All values below are estimates from a machine-learned model of what the named method would give, not calculations or measurements. Some random noise has been added.

For the relaxed work of adhesion for NiAl(110) on TaN(110) (rock salt structure) with 7.3 O atoms per square nanometre between them (remark: not checked against measurements), the estimated r2SCAN value is 0.54 J/m².
Applied to the Na(110)/rhombohedral perovskite-type LaAlO3(10-10) junction incorporating O at a dose of 4.3e14 cm^-2 (remark: this method failed a lab check: a work of adhesion's change between two substrates), estimated r2SCAN+rVV10 gives the relaxed work of separation (cost per unit area of detaching the film, with the impurity on the more favourable face) as 1.59 J/m2.
In estimated HSE06, the pair binding energy (energy of the isolated neutral defects minus that of the neutral pair) associated with the Mo-on-Ge substitution immediately neighbouring the Br_Ge substitutional defect in Ge (Fd-3m) is 1.3 eV.
Within the estimated HSE06 approximation, the pairwise binding energy for the first-neighbour pair formed by Zr occupying one Ge site and the Ni_Si substitutional defect in SiGe (remark: all defects neutral) takes the value about 1.38 eV.
The estimated r2SCAN+rVV10 number for the relaxed interfacial work of separation of the Ta(110)/Al2O3(11-20) (corundum structure) boundary decorated with N at 1/3 monolayer coverage (remark: this method failed a lab check: a work of adhesion's change between two substrates) is 2.5 J/m2.
The incremental binding energy (separate cluster and interstitial minus the combined complex, all neutral) obtained with estimated HSE06 for silicon containing the S interstitial attached to a vacant site bordered by four As in substitutional positions is 0.5 eV.
Estimated HSE06 predicts the total neutral-cluster binding energy for a vacancy decorated with one Bi and one Al on adjacent substitutional sites in Si (Fd-3m) to be about 3.4 eV.
Applied to the Au_i defect where TiCr2 meets Si(111) (remark: an idealized interface), estimated r2SCAN gives the dopant segregation energy (positive if the dopant prefers the semiconductor interior to every interface site) as about -2.3 eV.
Here the pair binding energy (energy of the isolated neutral defects minus that of the neutral pair) for one F atom in an interstitial position paired with Br on the Se sublattice at nearest-neighbour distance in WSe2 (P63/mmc) is given by estimated HSE06 as 1.7 eV.
This section concerns a single Pt interstitial placed at the Nb (bcc)-on-Si(001) interface (remark: an idealized interface), whose segregation energy (dopant energy at the best interface site minus that inside the semiconductor) in estimated r2SCAN is -3.1 eV.
Method: estimated HSE06; property: association energy (energy released on pairing, with all species neutral); structure: quartz-type GeO2 containing N occupying one O site and a single As atom replacing O as nearest neighbours; value: 1.5 eV.
What does estimated HSE06 give for the binding energy of GaSb (F-43m) with the Sb vacancy sitting right next to Si at a site normally held by Ga (remark: all defects neutral)? 1.55 eV.
For the 1NN complex of the F-on-Ge substitution with Sc substituting for Ge in SiGe, ordered as zinc blende (the real alloy is random) (remark: all defects neutral), estimated HSE06 gives the pairwise binding energy as about 3.1 eV.
What does estimated HSE06 give for the pairing energy (isolated neutral defects minus neutral pair, positive if bound) of Al at an interstitial site and B occupying one Si site in adjacent positions in the SiGe, ordered as zinc blende (the real alloy is random) lattice? about 1.80 eV.
We report the estimated r2SCAN interfacial work of separation (both surfaces relaxed, impurity retained by the one that binds it more strongly) for a layer of Cu3Au(111) on a substrate of rutile-type IrO2(110) with B at an areal density of 14.2 nm^-2 sandwiched between them (remark: not checked against measurements) as 1.3 J/m².
